Neural-network predictions for real and hypothetical materials (not first-principles results)

compound & space group & method & vibrational free energy at 1000 K [meV per atom] \\
\hline
AlNbN2 (aluminum niobium nitride) & P6_3mc, No. 186 & ML-r²SCAN & -129 \\